Surrogate-model predictions

ML-predicted HSE06 run on bixbyite Sc2O3, Al_Sc-Ti_Sc pair (remark: shallow levels aren't counted) finished: 0/-1 thermodynamic level (from VBM) = 4.92 eV
estimated HSE06 run on beta-Ga2O3 (C2/m), Nb on Ga's site next to Sn on Ga's site (remark: shallow levels aren't counted) finished: transition level above valence band (+3/+2) = 2.46 eV
ML-estimated HSE06 run on α-quartz SiO2 (P3221), first-neighbour pair formed by the Sc-on-Si substitution and Cu on the Si sublattice (remark: shallow levels aren't counted) finished: transition level above valence band (+1/0) = 0.35 eV
surrogate HSE06 run on orthorhombic Si2N2O, Ga_Si-Si_i complex (remark: shallow levels aren't counted) finished: transition level above valence band (0/-1) = 4.31 eV
estimated HSE06 run on monoclinic HfO2, B on Hf's site next to interstitial N (remark: shallow levels aren't counted) finished: transition level for +4/+2 relative to the VBM = 0.6 eV
estimated HSE06 run on α-Al2O3 (R-3c), interstitial F atom next to the Cu interstitial (remark: shallow levels aren't counted) finished: +3/+2 level relative to the VBM = 0.31 eV
ML-predicted HSE06 run on wurtzite GaN, Be_Ga substitution paired with Si in place of one N atom (remark: shallow levels aren't counted) finished: energy of the +6/+4 transition above the valence band top = 0.14 eV
estimated HSE06 run on HfZrO4 (Pc), Al on Zr's site next to Mn on Zr's site, an ordered alloy (remark: shallow levels aren't counted) finished: transition level above valence band (-3/-4) = 4.7 eV
ML-predicted HSE06 run on zircon-type ZrSiO4, first-neighbour pair formed by a single Sn atom replacing Zr and substitutional Se on the O site (remark: shallow levels aren't counted) finished: E(0/-2) − E_VBM = 5 eV
estimated HSE06 run on 2H-WS2, Te on the S site next to a Mn atom at an interstitial site (remark: shallow levels aren't counted) finished: thermodynamic +2/+1 level above the valence band = 0.64 eV
ML-estimated HSE06 run on 4H-SiC (P63mc), extra N atom between lattice sites in the first coordination shell of a single F interstitial (remark: shallow levels aren't counted) finished: (0/-1) level measured from the valence band maximum = 2.01 eV
ML-estimated HSE06 run on rock-salt MgO, K on the Mg sublattice immediately neighbouring B occupying one Mg site (remark: shallow levels aren't counted) finished: position of the -1/-2 level above the VBM = 6.46 eV